Estimates for ideal, clean interfaces

1. 4H SiC (0001)A on AlN (0001)A: surrogate r2SCAN+rVV10 work of separation W_sep 4.72 J/m²
2. Hf(0001) on Mg-ended KMgF3(001) (cubic perovskite structure): surrogate r2SCAN+rVV10 (remark: this method failed a lab check: a work of adhesion's change between two substrates) work of separation W_sep 0.88 J/m²
3. ThN (100) on AgInO2 (01-12): surrogate r2SCAN+rVV10 (remark: this method failed a lab check: work of separation) work of separation W_sep 2.74 J/m²
4. Pnnm Pd2B(010) on Cmcm NbB(001): surrogate r2SCAN+rVV10 work of separation W_sep 3.87 J/m²
5. LuPd (100) on TmMg (100): surrogate r2SCAN+rVV10 work of separation W_sep 3 J/m²
6. Fm-3m Co2MnGa(100) on Pbca ZnSb(100): surrogate r2SCAN+rVV10 (remark: this method failed a lab check: work of separation) work of separation W_sep 2.46 J/m²
7. Im-3m Fe(110) on Ibam Ti6Ge5(011): surrogate r2SCAN+rVV10 work of separation W_sep 3.98 J/m²
8. Hf (0001) bonded to LiCl (110) (rock salt structure): surrogate r2SCAN+rVV10 (remark: this method failed a lab check: a work of adhesion's change between two substrates) work of separation W_sep 0.79 J/m²
9. Pm-3m NbIr3(111) on P-6m2 MoC(10-10): surrogate r2SCAN+rVV10 work of separation W_sep 5.18 J/m²
10. Ho (0001) on tetragonal ZrO2 (101): surrogate r2SCAN+rVV10 (remark: this method failed a lab check: work of separation) work of separation W_sep 2.23 J/m²
11. HfSi2 (021) on TiSi2 (001) (Cmcm): surrogate r2SCAN+rVV10 work of separation W_sep 2.21 J/m²
12. Zr (0001) on LaLuO3 (100): surrogate r2SCAN+rVV10 (remark: this method failed a lab check: work of separation) work of separation W_sep 2.18 J/m²
13. NiGe (101) on RbDyS2 (0001): surrogate r2SCAN+rVV10 (remark: this method failed a lab check: work of separation) work of separation W_sep 0.38 J/m²
14. PaIr3 (100) on V5Si3 (101): surrogate r2SCAN+rVV10 work of separation W_sep 5.57 J/m²
15. P-3m1 CaMg2N2(0001) on F-43m SiC(110): surrogate r2SCAN+rVV10 work of separation W_sep 2.25 J/m²
16. BaCO3 (001) on BeSe (110): surrogate r2SCAN+rVV10 work of separation W_sep 0.34 J/m²
17. R-3c InF3(11-20) on P-3m1 MgBe2N2(0001): surrogate r2SCAN+rVV10 work of separation W_sep 0.87 J/m²
18. NiAl(110) on SiO2(111) (α-cristobalite structure): surrogate r2SCAN+rVV10 (remark: this method failed a lab check: a work of adhesion's change between two substrates) work of separation W_sep 0.8 J/m²
19. TiN(001) on PtCoO2(01−12) (delafossite structure): surrogate r2SCAN+rVV10 (remark: this method has passed no lab check, and failed one on pairs that react) work of separation W_sep 1.99 J/m²
20. Ca (001) bonded to NaCl (001) (rock salt structure): surrogate r2SCAN+rVV10 (remark: this method failed a lab check: a work of adhesion's change between two substrates) work of separation W_sep 0.23 J/m²
21. Pbcm TlF(100) on P63mc ZnO(11-20): surrogate r2SCAN+rVV10 work of separation W_sep 0.55 J/m²
22. Ag (110) on Cs2Se3 (110): surrogate r2SCAN+rVV10 (remark: this method failed a lab check: work of separation) work of separation W_sep 0.59 J/m²
23. YPd3 (111) on MoC (11-20): surrogate r2SCAN+rVV10 work of separation W_sep 3.77 J/m²
24. P63mc Ru7B3(0001) on P63/mmc Li3As(0001): surrogate r2SCAN+rVV10 (remark: this method failed a lab check: work of separation) work of separation W_sep 2.41 J/m²